## AgAlTe2 (I-42d, tetragonal)
ML-r²SCAN+rVV10 results
elastic anisotropy (universal index): 0.76